Rough figures, taken from calculations and perturbed at random

monoclinic HfO2 in P21/c, Sc on Hf's site next to interstitial Cu | approximate HSE06 | +2/+1 ionization level above the VBM 0.73 eV
α-quartz SiO2 in P3221, Al_Si substitution paired with interstitial F | approximate HSE06 (remark: Al_Si–F_i(0) can rearrange into a lower defect; Al_Si–F_i can rearrange into a lower defect) | transition level above valence band (0/-1) 2.31 eV